The following values are all machine-learning estimates of the named functional's results, rather than calculations or measurements. Some random noise has been added.

As for the nearest-neighbour pair of Mo substituting for Hf and Ru occupying one Hf site in polar orthorhombic HfO2, the pair binding strength (energy by which the neutral pair lies below its separate neutral constituents) with ML-estimated HSE06 comes out at 1.0 eV.
If you need the neutral complex binding energy for one Re atom in place of a host Ga atom as a nearest neighbour of C occupying one N site in wurtzite GaN, ML-estimated HSE06 gives 2.2 eV.
Density functional theory with ML-estimated HSE06 puts the neutral-state binding energy for Te substituting for O with one Nb atom in an interstitial position as its nearest neighbour in ZnO at -0.5 eV.
In the case of the Ti_La substitutional defect next to the V_La defect in La2O3 (P-3m1) (remark: all defects neutral), the binding energy from ML-estimated HSE06 is 3.4 eV.
Question: For the nearest-neighbour configuration of one Cl atom in an interstitial position and one Re atom in place of a host Zn atom in ZnS (F-43m), what is the defect-pair binding energy (all species neutral, positive for attraction) in ML-estimated HSE06? Answer: about 3.9 eV.
With ML-estimated HSE06, the neutral binding energy (referenced to the two isolated neutral defects, positive if pairing is favoured) for substitutional Si on the O site in the first coordination shell of an extra Ti atom between lattice sites in InGaZnO4 (P2/m) is about 2.00 eV.
System: Ag at a site normally held by Ga as a nearest neighbour of the Sb_Ga substitutional defect in GaP (F-43m); functional: ML-estimated HSE06; neutral binding energy (referenced to the two isolated neutral defects, positive if pairing is favoured): 2.4 eV.
